Rough figures, taken from calculations and perturbed at random.

Applied to the junction between Zn0.0625Cd0.9375S0.1875Se0.8125 and Hg0.5625Zn0.3125Mg0.125Se, pseudomorphic on GaSb(001), approximate HSE06 with spin–orbit coupling gives the CBO (Hg0.5625Zn0.3125Mg0.125Se relative to Zn0.0625Cd0.9375S0.1875Se0.8125) as about -0.63 eV.
Property: Em in the (0 0 1) plane; system: Ta migration by the interstitial mechanism in BeO (P63mc, wurtzite, charge +2, unpaired electrons: 1); approximate DFT-HSE06 value: 1.94 eV.
The entry for C2/m Ga4GeO8(001) on I-42d AgAlTe2(110) records the approximate r2SCAN+rVV10 with HSE06 band edges CBO (Ga4GeO8 relative to AgAlTe2) as -1.08 eV.
If approximate DFT-r2SCAN is used for Cl_i migration in zinc-blende BN (F-43m, cubic, singly negative) (remark: The final single points moved r2SCAN's barrier by +0.13 eV, so it depends on the k-points, or on which electronic state a run finds; At the highest saddle the closed shell isn't the lowest electronic state; If the spin changes on the way, to 2 unpaired electrons, the barrier in r2SCAN in the smaller cell could be as low as 2.69 eV), the resulting ΔEm for 3D migration is about 2.39 eV.
The approximate DFT-HSE06 value of the ΔEm for 3D migration for vacancy-assisted diffusion of substitutional Ni on Ca sites in fluorite-type CaF2 (Fm-3m, cubic, doubly negative, unpaired electrons: 2) is about 1.45 eV.
In approximate DFT-HSE06, the (+/2+) charge transition level below the CBM associated with the complex formed by an Al atom occupying a Ga lattice site and a Mn atom occupying a Ga lattice site in wurtzite GaN (P63mc, hexagonal) is 2.32 eV.
